Estimates, from a fitted model

# ML-estimated enthalpy of formation from the elements [eV per atom]; ML-estimated Debye temperature [K]; ML-estimated average atomic volume [Å³]; ML-estimated Young's modulus E [GPa]
Ag0.9Li0.1I = -0.41, 110, 31.7, 17.7
CsSe = -1.1, 123, 43.9, 17.1
BrNaO4 = -0.42, 266, 14.15, 29.4
In2Sc = -0.50, 251, 22.6, 86
DySBr = -2.3, 188, 28.7, 40.6
Ca10Na6Se2S11 = -2.0, 353, 23.6, 66
Tm2Hg = -0.45, 188, 25.8, 82
Sr2SiS5 = -1.7, 284, 23.9, 54